A fitted model's guesses (not calculations)

Task: estimate the ML-r2SCAN+U result for CoMnO2 (C2/m).
Answer: vibrational Helmholtz energy A_vib at 298 K 29 meV/atom

Q: What does ML-r²SCAN give for VLiS2 (P-1)?
A: The optical index n is 3.14.

Task: estimate the ML-HSE06 result for MnNiNd2O6 (P21/c).
Answer: birefringence 0.038

Task: estimate the ML-HSE06 with spin–orbit coupling result for the interface of GaAs1−xPx (x = 0.5) with GaAs1−xPx (x = 0.75), coherently strained to (110)-oriented Al0.75Ga0.25P.
Answer: predicted band gap of GaAs0.5P0.5 1.70 eV